Machine-learning estimates, not calculations

- 4H-SiC, first-neighbour pair formed by the Pt_C substitutional defect and a single Pt atom replacing Si: ML-HSE06 pair binding energy at total charge 0 2.52 eV
- monoclinic HfO2 [P21/c], Ti_Hf substitutional defect and the H_i defect side by side: estimated HSE06 charge-conserving binding energy for Ti_Hf(-2) + H_i(-1) → Ti_Hf–H_i(-3) -0.36 eV